{"formula": "Sr₆Zn₁₁In₉Sn₆Ir₂", "sg": "C2/m", "xc": "ML-r²SCAN", "longitudinal sound velocity vL [km s⁻¹]": 3.59}
{"formula": "La₂YCBi", "sg": "P4/mmm", "xc": "ML-r²SCAN", "longitudinal sound velocity vL [km s⁻¹]": 4.16}
{"formula": "SrWF6", "sg": "R-3", "xc": "ML-r2SCAN+U", "longitudinal sound velocity vL [km s⁻¹]": 2.14}
{"formula": "Gd₃Rh₂PdSn₃", "sg": "Pmm2", "xc": "ML-r²SCAN", "longitudinal sound velocity vL [km s⁻¹]": 4.12}
{"formula": "CaY10HfON11", "sg": "P4/mmm", "xc": "ML-r2SCAN+rVV10", "longitudinal sound velocity vL [km s⁻¹]": 7.52}
{"formula": "Nb₈Cr₄Sn₂Pd₃Au₃", "sg": "P-3m1", "xc": "ML-r²SCAN", "longitudinal sound velocity vL [km s⁻¹]": 4.70}
{"formula": "Ti₄VCo₅", "sg": "Amm2", "xc": "ML-r²SCAN", "longitudinal sound velocity vL [km s⁻¹]": 6.35}
{"formula": "Ca₂La₂N₃", "sg": "C2/m", "xc": "ML-r²SCAN", "longitudinal sound velocity vL [km s⁻¹]": 5.33}